{"formula": "non-crystalline Ge–Sb–Se (60 at.% Ge, 13 at.% Sb and 27 at.% Se)", "xc": "ML-r²SCAN+rVV10", "remark": "a learned potential made the glass", "mass density [g cm⁻³]": 5.2}
{"formula": "non-crystalline gallium aluminum lanthanum oxide (Al/(Ga+Al+La) = 0.26, La/(Ga+Al+La) = 0.24)", "xc": "ML-r²SCAN+rVV10", "remark": "a learned potential made the glass", "mass density [g cm⁻³]": 5.0}
{"formula": "non-crystalline InWSrOx (In:W:Sr = 71:16:13)", "xc": "ML-r²SCAN+rVV10", "remark": "a learned potential made the glass", "mass density [g cm⁻³]": 6.6}
{"formula": "non-crystalline TiGaOx (Ti:Ga = 73:27)", "xc": "ML-r²SCAN+rVV10", "remark": "a learned potential made the glass", "mass density [g cm⁻³]": 4.2}
{"formula": "amorphous Al46Si40Zr14 oxide", "xc": "ML-r²SCAN+rVV10", "remark": "a learned potential made the glass", "mass density [g cm⁻³]": 3.1}
{"formula": "non-crystalline Ga–Ge–Sb–Te (14 at.% Ga, 50 at.% Ge, 9 at.% Sb and 27 at.% Te)", "xc": "ML-r²SCAN+rVV10", "remark": "a learned potential made the glass", "mass density [g cm⁻³]": 5.5}
{"formula": "non-crystalline Si-La-O-N (cation ratio Si:La = 63:37, N/(N+O) = 0.21)", "xc": "ML-r²SCAN+rVV10", "remark": "a learned potential made the glass", "mass density [g cm⁻³]": 4.3}
{"formula": "non-crystalline InZnWOx (In:Zn:W = 66:21:13)", "xc": "ML-r²SCAN+rVV10", "remark": "a learned potential made the glass", "mass density [g cm⁻³]": 6.8}
{"formula": "non-crystalline In-Zn-Sn-O (cation ratio In:Zn:Sn = 73:19:8)", "xc": "ML-r²SCAN+rVV10", "remark": "a learned potential made the glass", "mass density [g cm⁻³]": 6.7}
{"formula": "non-crystalline Ge–Te–Se (12 at.% Ge, 63 at.% Te and 25 at.% Se)", "xc": "ML-r²SCAN+rVV10", "remark": "a learned potential made the glass", "mass density [g cm⁻³]": 5.2}
{"formula": "a-Fe–Co–B (40 at.% Fe, 34 at.% Co and 26 at.% B)", "xc": "ML-r2SCAN meta-GGA", "remark": "a learned potential made the glass", "mass density [g cm⁻³]": 7.7}
{"formula": "non-crystalline ZnAlSiOx (Zn:Al:Si = 62:24:14)", "xc": "ML-r²SCAN+rVV10", "remark": "a learned potential made the glass", "mass density [g cm⁻³]": 4.3}